ML estimates for materials that may not exist (not first-principles results):

ML-r2SCAN with hybrid band edges run on amorphous Pr0.6Al0.4O1.5 on Si (remark: a learned potential made the glass; this method failed a lab check; 4f levels left out) finished: conduction band offset (Pr0.6Al0.4O1.5 relative to Si) = 1.88 eV